# A fitted model's guesses for known or invented materials (not calculations)

monoclinic NiPd₂O₂(SeO₄) (space group #15) by ML-r²SCAN+U → shear modulus μ 60 GPa
orthorhombic PrBi₄ (space group #74) by ML-r2SCAN → shear modulus μ 12 GPa
orthorhombic Y₅Tl₂O₂ (space group #74) by ML-PBEsol → shear modulus μ 37 GPa
tetragonal TmNi₂B₂C (space group #139) by ML-r2SCAN → shear modulus μ 83 GPa
Cs6Ba3Ca5SnCl24 (space group C2/c) by ML-r²SCAN+rVV10 → shear modulus μ 11 GPa
hexagonal FeAl₂Si (space group #194) by ML-r2SCAN → shear modulus μ 88 GPa
LaMo(AlN2)3 (space group P321) by ML-r2SCAN → shear modulus μ 77 GPa
monoclinic Zn₃BeTe₄ (space group #5) by ML-r²SCAN+rVV10 → shear modulus μ 29 GPa